Surrogate-model predictions for possibly hypothetical materials (not first-principles results).

Within ML-r2SCAN, orthorhombic Y2C3Ga (#69) is found to have an interband contribution to ε2 at 2 eV of 8.2.

Within ML-r2SCAN, Ni4Rh3Zn (P4/mmm) is found to have an interband contribution to ε2 at 2 eV of 25.3.

Within ML-r2SCAN, Mg4PdHg5 (C2/m) is found to have an interband contribution to ε2 at 2 eV of 18.1.

orthorhombic AsSb3 (#63) was studied in ML-r2SCAN, where its interband contribution to ε2 at 2 eV equals 28.0.

Within ML-r2SCAN, tetragonal Ca3La3TiNbCu6 (#119) is found to have an interband contribution to ε2 at 2 eV of 14.5.

hexagonal Ca2CoCuAl4 (#187) was studied in ML-r2SCAN, where its interband contribution to ε2 at 2 eV equals 12.8.

monoclinic DyRuGeSi (#11) was studied in ML-r2SCAN, where its interband contribution to ε2 at 2 eV equals 14.3.

orthorhombic BaPdInP (#63) was studied in ML-r2SCAN+rVV10, where its interband contribution to ε2 at 2 eV equals 11.9.

tetragonal Ti3NiGa2 (#123) was studied in ML-r2SCAN, where its interband contribution to ε2 at 2 eV equals 18.5.

Within ML-r2SCAN, CoNiSb (P-62m) is found to have an interband contribution to ε2 at 2 eV of 19.3.

trigonal ordered SrZr0.4Ti0.6TaN (#164) was studied in ML-r2SCAN, where its interband contribution to ε2 at 2 eV equals 13.2.

Hf3Ga2 (R-3m) was studied in ML-r2SCAN, where its interband contribution to ε2 at 2 eV equals 14.8.

Within ML-r2SCAN, La2DyGa4Si4IrPd3 (Cmmm) is found to have an interband contribution to ε2 at 2 eV of 15.7.

Within ML-r2SCAN, tetragonal V5Mo4Ti (#123) is found to have an interband contribution to ε2 at 2 eV of 26.3.

Within ML-r2SCAN, orthorhombic Sc3Au4Ag4 (#71) is found to have an interband contribution to ε2 at 2 eV of 13.7.

Within ML-r2SCAN, YGa4In (F-43m) is found to have an interband contribution to ε2 at 2 eV of 29.4.